Surrogate-model predictions

Formula; Symmetry; System; Method; Result
bixbyite Sc2O3; -; B_Sc substitution paired with a Sr_Sc substitution; surrogate HSE06; binding energy (positive if they attract) (B_Sc(+1) + Sr_Sc(-1) → B_Sc–Sr_Sc(0)) 1.18 eV
beta-Si3N4; -; interstitial Li beside substitutional Mg on the Si sublattice; estimated HSE06; binding energy (positive if they attract) (between neutral defects) 5.63 eV
wurtzite GaN; P63mc; In occupying one Ga site with Y occupying one Ga site as its nearest neighbour; ML-HSE06; binding energy at E_F = the valence band's top -0.05 eV
α-Al2O3; -; Zr at an Al site beside a Cu_Al substitution; ML-estimated HSE06; energy released by the reaction Cu_Al(0) + Zr_Al(+1) → Cu_Al–Zr_Al(+1) 0.44 eV
diamond cubic Si; Fd-3m; P_Si-Fe_i pair; surrogate HSE06; binding energy (positive if they attract) (between neutral defects) 0.01 eV
HfO2; Pca21; nearest-neighbor pair of tin on the hafnium site and nitrogen at an oxygen site; estimated HSE06; stabilization energy of the pair in N_O(+3) + Sn_Hf(0) → N_O–Sn_Hf(+3) 0.57 eV
m-ZrO2; -; Ga_Zr-O_i complex; surrogate HSE06; pair binding energy (Ga_Zr(-1) + O_i(+1) → Ga_Zr–O_i(0)) 0.96 eV
cubic diamond (C); -; Cr interstitial beside Fe substituting for C; ML-estimated HSE06; pair binding energy at total charge +2 2.09 eV
monoclinic Ga2O3; -; complex of Ge at a Ga site and a N atom at an interstitial site; ML-estimated HSE06; binding energy at E_F = the conduction band's bottom 0.63 eV
orthorhombic Si2N2O; -; Mn_i-Na_i pair; estimated HSE06; complex binding energy for total charge -2 0.05 eV
InGaZnO4; P2/m; Mg_Ga-Sb_Zn complex, an ordered alloy; ML-HSE06; binding energy (positive if they attract) (Fermi level at the conduction band's bottom) 0.46 eV
zinc-blende ZnSe; -; interstitial O atom directly beside the Te_Se substitutional defect; estimated HSE06; association energy for Te_Se(0) + O_i(0) → Te_Se–O_i(0) 0.16 eV